Output of a DFT surrogate for materials that may not exist:

ML-PBEsol+U run on SrCu₃S₄ in Cmmm (remark: without LO-TO splitting) finished: highest optical phonon frequency at Γ = 370 cm^-1
ML-r2SCAN+rVV10 run on amorphous Ta96Sr4 oxynitride with 20% N (remark: a learned potential made the glass) finished: ρ = 8.04 g cm⁻³
ML-DFT-r2SCAN run on Bi₂IInO₄ in P3̄m1, indium–iodine anti-site defect pair, charge: 0 finished: energy required to interchange two atoms on nearby lattice sites = 3.55 eV
ML-DFT-r2SCAN run on Na₃FeO₄ in P2/c, (010) surface plane finished: surface energy = 0.65 J m⁻²
ML-DFT-r2SCAN run on Al₃Au gate electrode on amorphous Al₂O₃, interfacial oxygen 7 nm⁻² (remark: a learned potential made the glass) finished: work of separation with slabs frozen at the interface geometry = 2.96 J m⁻²
ML-HSE06 with spin–orbit coupling run on Cd₀.₆₈₇₅Zn₀.₃₁₂₅Se/Al₀.₂₅In₀.₇₅As heterojunction (substrate: InP(001)) (remark: this method failed a lab check) finished: VBM of the first layer relative to the second layer = -0.73 eV
ML-DFT-HSE06 run on SrMgI2Cl2 in Cmc21 finished: ε_inf = 3.37
ML-r2SCAN+rVV10 with HSE06 band edges run on Fe(110) on LaScO3(001) (orthorhombic perovskite structure) finished: ΦBn = 1.89 eV
ML-DFT-r2SCAN run on Sc8C3O4In in R-3m finished: bulk elastic modulus = 151 GPa
ML-DFT-r2SCAN run on amorphous Hf83La11Sc6 oxide (remark: a learned potential made the glass) finished: low-frequency dielectric constant = 19.9
ML-r2SCAN+rVV10 run on GaF₃(101̄4) deposited on GaP(110) (remark: this method failed a lab check) finished: work of interfacial separation = 1.02 J m⁻²
ML-PBEsol with spin–orbit coupling run on GaCuSn₂ in P3̄ finished: electron-phonon resistivity at 300 K = 16.1 μΩ·cm
ML-DFT-r2SCAN run on ZnInGaSnAs₂P₂ in P1 finished: electronic dielectric permittivity εel (r2SCAN meta-GGA) = 11.3
ML-r2SCAN+rVV10 run on hafnium aluminum lanthanum oxide glass (Hf₀.₆₆Al₀.₂La₀.₁₄O₁.₈₃) (remark: a learned potential made the glass) finished: energy of formation ΔEf = -3.67 eV/atom
ML-r2SCAN+U run on RbCoP₃O₉ in P6̄c2 (remark: without LO-TO splitting) finished: highest optical phonon frequency at Γ = 1314 cm^-1
ML-r2SCAN+rVV10 run on Ge-S-Te glass (34 at.% S and 28 at.% Te, balance Ge) (remark: a learned potential made the glass) finished: energy of formation ΔEf = -0.10 eV/atom
ML-r2SCAN+rVV10 run on monoclinic MoO₂(010) deposited on GdVO₄(100) (remark: this method failed a lab check) finished: work of interfacial separation = 1.16 J m⁻²
ML-r2SCAN+rVV10 run on amorphous Co38Al31Ti31 oxide (remark: a learned potential made the glass) finished: Young modulus = 125 GPa
ML-DFT-r2SCAN run on YScO₃ in P3̄m1 finished: mean linear CTE at 300 K = 7.4 10⁻⁶/K
ML-r2SCAN+rVV10 with HSE06 band edges run on Li₂O(111)/Ag₂BaGeS₄(100) heterojunction finished: VBM of the film relative to the substrate = -0.18 eV
ML-DFT-r2SCAN run on Ca₉HfO₁₁ in P4 finished: electronic dielectric permittivity εel (r2SCAN meta-GGA) = 3.52
ML-DFT-r2SCAN run on In-B-O glass (cation ratio In:B = 68:32) (remark: a learned potential made the glass) finished: low-frequency dielectric constant = 12.9
ML-DFT-r2SCAN run on Ca8P2N3 in C2/m, Ca and P on each other's sites, charge: 0 finished: energy required to interchange two atoms on nearby lattice sites = 4.81 eV
ML-DFT-r2SCAN run on HgAg2F in C2/m finished: formation energy = -0.61 eV/atom
ML-DFT-HSE06 run on amorphous Si52Al40Y8 oxide (remark: a learned potential made the glass) finished: predicted gap with tail states = 5.74 eV
ML-r2SCAN with HSE06 band edges run on SrNiF₆ in R3̄m, Li_Sr (remark: further charges may be stable) finished: (0/1-) CTL above the VBM = 1.14 eV
ML-DFT-r2SCAN run on Se-As-Ge-Sb glass (17 at.% As, 7 at.% Ge and 5 at.% Sb, balance Se) (remark: a learned potential made the glass) finished: low-frequency dielectric constant = 10.8
ML-r2SCAN+rVV10 run on Mg₄Zr₄Se₉O₃ in P6₃/mmc finished: conduction-band effective mass = 0.70 mₑ
ML-r2SCAN+rVV10 run on C₈H₂₄Br₂N₄ in P2₁/c finished: effective mass (holes) = 7.2 mₑ
ML-r2SCAN+rVV10 run on amorphous Ge49As37Ag14 (remark: a learned potential made the glass) finished: energy of formation ΔEf = 0.16 eV/atom
ML-r2SCAN+rVV10 run on ML ZrS₃ supported on Pt₃Sn(111) finished: unrelaxed interfacial cleavage energy = 0.86 J m⁻²
ML-HSE06 with spin-orbit coupling where it matters, over all directions run on Ba₂SiO₄ in Fd3̄m finished: conduction-band effective mass = 0.48 mₑ